ML estimates for known or invented materials (not simulated directly).

[ML-r²SCAN+rVV10] Sn4H12AgNS5 [Cc]: effective mass of a hole (m*_h) = 2.51 m₀
[ML-r²SCAN] BaTi6Ta3Zn6O6 [C2/m, monoclinic]: G = 68 GPa
[ML-r²SCAN] La2Ni4GaP3 [P-4m2, tetragonal]: G = 67 GPa
[ML-r²SCAN+rVV10] 1L MoSSe (S side down)/Rh (111) interface: rigid work of separation = 1.65 J/m^2
[ML-HSE] AgZn(CS3)(SH) [Pmn21, orthorhombic], (100) facet, from the bulk band edges: ionisation energy = 6.26 eV
[ML-r²SCAN] Sr2PdH6 [I4/mmm, tetragonal], (101) facet: work function = 3.31 eV
[ML-r²SCAN+rVV10] C15Br18Sb4 [P-1, triclinic]: effective mass of a hole (m*_h) = 3.8 m₀
[ML-r²SCAN] film of RhTe2 on BAs (001): interfacial energy σ = 0.66 J/m^2
[ML-r²SCAN+rVV10] Ho2CF2 [P-3m1], (0001) surface (remark: 4f levels left out): ionisation energy = 4.04 eV
[ML-r²SCAN+U] CuNiCoO3 [C2, monoclinic]: heat of formation = -1.03 eV per atom
[ML-r²SCAN+rVV10] amorphous ZrO2–TiO2–Ta2O5 (85.1 mol% ZrO2, 12.3 mol% TiO2, 2.6 mol% Ta2O5) (remark: a learned potential made the glass): ρ = 5.52 g/cm^3
[ML-r²SCAN] Te dissolved in Al at 650 K: grain-boundary segregation free energy ΔG_seg = -1.08 eV